Estimates for ideal, clean interfaces

[ML-r²SCAN+rVV10] Fm-3m CeO2(111) on F-43m GaN(111)A: ideal work of separation = 1.77 J/m2
[ML-r²SCAN+rVV10] TiAl3-type NbGa3(112)/hexagonal BaAg5(11-21) stack: ideal work of separation = 1.98 J/m2
[ML-r²SCAN+rVV10] B2 SmRh(110)/NaCl-type InTe(110) stack: ideal work of separation = 1.82 J/m2
[ML-r²SCAN+rVV10] cubic PbTe(110)/cubic RuSi(110) stack: ideal work of separation = 1.53 J/m2
[ML-r²SCAN+rVV10] L12 ThRh3(100)/cubic YSe(100) stack: ideal work of separation = 3.09 J/m2
[ML-r²SCAN+rVV10] MnP-type PtSi(210) covered by Pt(001) (remark: this method has passed no lab check, and failed one on pairs that react): ideal work of separation = 3.67 J/m2
[ML-r²SCAN+rVV10] pyrite-type PdSb2(100)/inverse perovskite Ti3InN(100) stack: ideal work of separation = 2.14 J/m2
[ML-r²SCAN+rVV10] hexagonal close-packed Os(0001)/rhombohedral BaNiF6(11-20) stack (remark: this method failed a lab check: work of separation): ideal work of separation = 2.22 J/m2
[ML-r²SCAN+rVV10] γ-Ni(111)/tetragonal VNi3(101) stack: ideal work of separation = 5.03 J/m2
[ML-r²SCAN+rVV10] anti-ThCr2Si2-type La2BiO2(103)/C49 ZrSi2(010) stack: ideal work of separation = 1.82 J/m2
[ML-r²SCAN+rVV10] Sn(100) on TaN-ended Ta2N(11−21) (ε-Fe2N structure) (remark: this method has passed no lab check, and failed one on pairs that react): ideal work of separation = 2.39 J/m2
[ML-r²SCAN+rVV10] cubic Ir3Ge7(100)/L12 VRh3(100) stack: ideal work of separation = 3.86 J/m2
[ML-r²SCAN+rVV10] P42/mnm RuO2(110) on Pmmn Ag3Sn(001): ideal work of separation = 1.49 J/m2
[ML-r²SCAN+rVV10] rhombohedral As(0001)/monoclinic PrCuS2(001) stack (remark: this method failed a lab check: work of separation): ideal work of separation = 0.41 J/m2
[ML-r²SCAN+rVV10] YB-terminated aluminium diboride-type YB2(11−21) covered by Os(0001) (remark: this method has passed no lab check, and failed one on pairs that react): ideal work of separation = 4.66 J/m2
[ML-r²SCAN+rVV10] tetragonal Ba2OTe(001)/hexagonal BaAgSb(10-10) stack: ideal work of separation = 0.38 J/m2
[ML-r²SCAN+rVV10] Fd-3m ZrW2(110) on Fm-3m YB12(110): ideal work of separation = 6.97 J/m2
[ML-r²SCAN+rVV10] face-centered cubic Rh(111)/L12 ThRh3(111) stack: ideal work of separation = 4.12 J/m2
[ML-r²SCAN+rVV10] TiAl3-type NbGa3(001)/monoclinic TaSb2(001) stack: ideal work of separation = 2.91 J/m2
[ML-r²SCAN+rVV10] CsCl-type ErMg(111)/cubic Fe(111) stack: ideal work of separation = 3.24 J/m2
[ML-r²SCAN+rVV10] Fm-3m Rh(111) on Fm-3m Al(100): ideal work of separation = 5.12 J/m2
[ML-r²SCAN+rVV10] cubic YZn(110)/monoclinic CuAl(11-2) stack: ideal work of separation = 2.81 J/m2
[ML-r²SCAN+rVV10] cubic BeSe(110)/cubic KHgF3(110) stack: ideal work of separation = 1.99 J/m2
[ML-r²SCAN+rVV10] oP10-CrB4(101)/tetragonal VNi3(001) stack: ideal work of separation = 4.82 J/m2